Machine-learning estimates, not calculations

Within ML-predicted r2SCAN+rVV10, R-3m NaLuS2(0001) on P4/nmm TmOI(001) is found to have an interfacial work of separation of 0.32 J/m².

InNbO4 (010) covered by K2MgH4 (001) was studied in ML-predicted r2SCAN+rVV10, where its interfacial work of separation equals 0.6 J/m².

Within ML-predicted r2SCAN+rVV10, Pbam Y4C5(100) on I4/mcm Co2B(110) is found to have an interfacial work of separation of 2.58 J/m².

HfN (001) (rock salt type) covered by Al (111) was studied in ML-predicted r2SCAN+rVV10 (remark: this method has passed no lab check, and failed one on pairs that react), where its interfacial work of separation equals 2.06 J/m².

Within ML-predicted r2SCAN+rVV10, Cu2ZnGeSe4 (101) covered by Gd2BiO2 (001) (remark: this method failed a lab check: work of separation) is found to have an interfacial work of separation of 2.62 J/m².

YNiSb (100) covered by PbSe (100) was studied in ML-predicted r2SCAN+rVV10, where its interfacial work of separation equals 1.68 J/m².

BaZrO3 (100) covered by Rb2P3 (111) was studied in ML-predicted r2SCAN+rVV10, where its interfacial work of separation equals 0.66 J/m².

P4/mmm TiAl(101) on Pm-3m TiIr3(111) was studied in ML-predicted r2SCAN+rVV10, where its interfacial work of separation equals 5.52 J/m².